| Crystal | Functional | Remark | Estimated band gap energy by the Tauc method [eV] |
|---|---|---|---|
| a-Ge–Te (54 at.% Ge and 46 at.% Te) | ML-r2SCAN with HSE06's shift | a learned potential made the glass; this method failed a lab check | 0.34 |